Surrogate-model predictions

surrogate r2SCAN+rVV10 predicts that SrPd₅ (0001) on an ilmenite-type CaSnO₃ (011̄2) substrate (remark: this method failed a lab check: work of separation) has a work of separation of 1.36 J m-2. surrogate r2SCAN+rVV10 predicts that Pm-3m SrMnO3(110) on Pm-3m K3OI(100) has a work of separation of 0.96 J m-2. surrogate r2SCAN+rVV10 gives YZn (110) on a tetragonal MoO₂ (100) substrate a work of separation of 2.97 J m-2. surrogate r2SCAN+rVV10 gives YPd₃ (110) on a Pt (100) substrate a work of separation of 3.93 J m-2. surrogate r2SCAN+rVV10 gives RuAs₂ (010) on a cubic ZrO₂ (111) substrate a work of separation of 0.8 J m-2. surrogate r2SCAN+rVV10 predicts that a film of Os (0001) on KTaO₃ (110) (remark: this method failed a lab check: a work of adhesion's change between two substrates) has a work of separation of 1 J m-2. surrogate r2SCAN+rVV10 predicts that Al₅C₃N (0001) on a TlInS₂ (0001) substrate has a work of separation of 0.28 J m-2. surrogate r2SCAN+rVV10 predicts that P63/mmc Hf(10-11) on I4/mcm Mo5Ge3(110) has a work of separation of 4 J m-2. surrogate r2SCAN+rVV10 predicts that rhombohedral BaTiO₃ (112̄0) on a Ba₂ZnN₂ (001) substrate has a work of separation of 0.86 J m-2. surrogate r2SCAN+rVV10 gives Nb₃Al₂C (100) on an OsAl₂ (001) substrate (remark: this method failed a lab check: work of separation) a work of separation of 3.73 J m-2. surrogate r2SCAN+rVV10 predicts that Pmmn CuTe(001) on Pnma SrH2(100) (remark: this method failed a lab check: work of separation) has a work of separation of 0.34 J m-2. surrogate r2SCAN+rVV10 predicts that LaRu₂ (111) on a HfRu (100) substrate has a work of separation of 3.37 J m-2. surrogate r2SCAN+rVV10 gives Y₂C (0001) on a rhombohedral LaAlO₃ (0001) substrate (remark: this method failed a lab check: work of separation) a work of separation of 1.31 J m-2. surrogate r2SCAN+rVV10 predicts that ScNi₂ (111) on a BaAg₅ (0001) substrate has a work of separation of 2.62 J m-2. surrogate r2SCAN+rVV10 predicts that Ti₆O (0001) on a PtCoO₂ (0001) substrate has a work of separation of 8.52 J m-2. surrogate r2SCAN+rVV10 predicts that ZrTe₃ (001) on a BaAgP (0001) substrate (remark: this method failed a lab check: work of separation) has a work of separation of 0.8 J m-2. surrogate r2SCAN+rVV10 gives Fm-3m Ni(110) on I-42d CuInSe2(110) (remark: this method failed a lab check: work of separation) a work of separation of 2.25 J m-2. surrogate r2SCAN+rVV10 gives In (110) on a Nb₅Te₄ (110) substrate a work of separation of 0.7 J m-2. surrogate r2SCAN+rVV10 predicts that Im-3m Nb(110) on R-3c Zr3O(0001) has a work of separation of 4.34 J m-2. surrogate r2SCAN+rVV10 predicts that CrB₄ (001) on an InGaN₂ (110) [wurtzite (10-10)] substrate (remark: this method failed a lab check: work of separation) has a work of separation of 2.78 J m-2. surrogate r2SCAN+rVV10 predicts that HoTl (111) on an In (101) substrate has a work of separation of 1.78 J m-2. surrogate r2SCAN+rVV10 gives Nb(110) on Ni2Si(100) (Co2Si structure) (remark: this method has passed no lab check, and failed one on pairs that react) a work of separation of 4.15 J m-2. surrogate r2SCAN+rVV10 predicts that LaS (100) on a MgCu₂ (111) substrate has a work of separation of 1.76 J m-2. surrogate r2SCAN+rVV10 predicts that Nb(110) on BaO-ended BaSnO3(001) (cubic perovskite structure) (remark: this method failed a lab check: a work of adhesion's change between two substrates) has a work of separation of 1.15 J m-2. surrogate r2SCAN+rVV10 gives I41/amd Sn(101) on I-42d CdGeAs2(101) (remark: this method failed a lab check: work of separation) a work of separation of 0.74 J m-2. surrogate r2SCAN+rVV10 gives Y₃Ge₅ (001) on a TiAl (110) substrate a work of separation of 3.24 J m-2. surrogate r2SCAN+rVV10 gives Fm-3m Al(110) on Fm-3m LaTe(100) a work of separation of 1.06 J m-2. surrogate r2SCAN+rVV10 gives ZrC (100) on a Pt (110) substrate a work of separation of 3.74 J m-2. surrogate r2SCAN+rVV10 gives PdCu₃ (110) on a NaAlF₄ (010) substrate (remark: this method failed a lab check: work of separation) a work of separation of 0.53 J m-2. surrogate r2SCAN+rVV10 predicts that TiB (001) on a Pt₂B (0001) substrate has a work of separation of 4.29 J m-2. surrogate r2SCAN+rVV10 predicts that TbZn (100) on an Ir (111) substrate has a work of separation of 4.61 J m-2. surrogate r2SCAN+rVV10 predicts that ZrSiO₄ (110) on a Te₂SO₇ (010) substrate has a work of separation of 0.28 J m-2.